Neither calculated nor measured, every value below is a machine-learned model's estimate of what the named method would find. Some random noise has been added.

The binding energy for neutral pair from neutral constituents (positive means attraction) for Au on Si's site next to Sb on Si's site in zinc-blende SiGe (F-43m, an ordered alloy), according to estimated hybrid DFT (HSE06), is 1.2 eV.
For the interface segregation energy of interstitial cobalt at the plane of contact between V5Si3 and SiGe(100) (remark: an idealized interface), estimated DFT (r2SCAN) yields -3.0 eV.
In the case of a layer of CuZn(110) on a substrate of La2O3(0001) with 5.3 atoms/nm² of oxygen sandwiched between them (remark: this method failed a lab check: a work of adhesion's change between two substrates), the relaxed separation work (lower of the values for leaving the impurity on the film or on the substrate) from estimated r2SCAN+rVV10 is 1.4 J m⁻².
If you need the best-site segregation energy (interface minus semiconductor interior) for an interface between Ti5Ge3 and SiGe(110) containing a single vanadium interstitial (remark: an idealized interface), estimated DFT (r2SCAN) gives -1.8 eV.
Result for a substitutional silver impurity at the nitrogen site next to interstitial cobalt in Si2N2O (disilicon dinitride oxide) (Cmc21), estimated hybrid DFT (HSE06) level, binding energy (positive if they attract) (between neutral defects): about 5.37 eV.
The entry for the Sn(100)/AlF3(01-12) junction incorporating chromium at an areal density of 8.3 nm^-2 (remark: not checked against measurements) records the estimated DFT (r2SCAN) relaxed film-substrate work of separation as about 0.8 J m⁻².
Here the defect binding energy (pair and separate parts all uncharged, positive means bound) for the 1NN complex of substitutional gold on the Mo site with a single germanium atom replacing Mo in 1L-MoSe2 is given by estimated hybrid DFT (HSE06) as about 1.4 eV.
This section concerns Ir(001) on IrO2(101) with 12.2 sulfur atoms per square nanometre between them (remark: not checked against measurements), whose relaxed film-substrate work of separation in estimated DFT (r2SCAN) is 0.61 J m⁻².
In the estimated hybrid DFT (HSE06) description of the (Pd<sub>i</sub> + Mn<sub>i</sub>) complex in Ge, the binding energy (positive if they attract) (between neutral defects) is about 1.32 eV.
Density functional theory with estimated hybrid DFT (HSE06) puts the association energy (neutral defects, isolated defects minus complex) for the As_O–P_O center in A-La₂O₃ at 0.5 eV.
Checked the estimated hybrid DFT (HSE06) binding energy (drop in energy from two distant neutral defects to one neutral pair) for an adsorbed chromium atom as a nearest neighbour of the oxygen-on-S substitution in 1L-WS2 and got 1.59 eV.
The entry for the complex formed by a Mn-for-Si substitution and the Ge vacancy in zincblende GeSi (F-43m, #216, alloy with ordered site occupancy) records the estimated hybrid DFT (HSE06) pairing energy for neutral pair from neutral constituents (positive means attraction) as about 2.1 eV.
In this work, the bulk-to-interface segregation energy for interstitial palladium in the interfacial region of Sn/SiGe(110) (remark: an idealized interface) at the estimated DFT (r2SCAN) level is -1.33 eV.
The value we adopt for the estimated r2SCAN+rVV10 relaxed separation work of V(110) bonded to V-terminated SrVO3(001) with chlorine impurities at 1.0e15 cm⁻² in between (remark: this method has passed no lab check, and failed one on pairs that react) is 0.5 J m⁻².
